Surrogate-model predictions

ML-r2SCAN+rVV10 predicts that tetragonal zirconium silicon selenide (001) on a cubic lead sulfide (100) substrate (remark: this method failed a lab check: work of separation) has a work of interfacial separation of 0.3 J/m^2.
ML-r2SCAN+rVV10 gives fcc palladium(110) on a bcc molybdenum(111) substrate a work of interfacial separation of 5.2 J/m^2.
ML-r2SCAN+rVV10 gives B20 PdGa(110) on a cuprite cuprous oxide (110) substrate (remark: this method failed a lab check: work of separation) a work of interfacial separation of 1.9 J/m^2.
ML-r2SCAN+rVV10 predicts that R-3m NaN3(01-12) on P63/mmc MoSe2(0001) has a work of interfacial separation of 0.2 J/m^2.
ML-r2SCAN+rVV10 predicts that titanium disilicide (010) [Fddd] on a fcc gold(110) substrate has a work of interfacial separation of 2.6 J/m^2.
ML-r2SCAN+rVV10 predicts that trigonal tantalum hemicarbide (0001) on a tetragonal SrTiN2(001) substrate (remark: this method failed a lab check: work of separation) has a work of interfacial separation of 1.2 J/m^2.
ML-r2SCAN+rVV10 gives Cmcm YGe(010) on Cmc21 Si2N2O(010) (remark: this method failed a lab check: work of separation) a work of interfacial separation of 2.1 J/m^2.
ML-r2SCAN+rVV10 predicts that tetragonal yttrium tetraboride (110) on a cubic yttrium monoselenide (100) substrate has a work of interfacial separation of 2.1 J/m^2.
ML-r2SCAN+rVV10 predicts that cubic sodium sulfide (111) on a cubic zirconia(111) substrate has a work of interfacial separation of 0.3 J/m^2.
ML-r2SCAN+rVV10 gives B2 YAg(110) on a tetragonal tungsten trioxide (001) substrate (remark: this method failed a lab check: work of separation) a work of interfacial separation of 2.6 J/m^2.
ML-r2SCAN+rVV10 gives monoclinic cobalt monogermanide (001) on a cubic ceria(111) substrate (remark: this method failed a lab check: work of separation) a work of interfacial separation of 1.7 J/m^2.
ML-r2SCAN+rVV10 predicts that L12 ThRh3(110) on a chalcopyrite magnesium germanium arsenide (110) substrate (remark: this method failed a lab check: work of separation) has a work of interfacial separation of 3.3 J/m^2.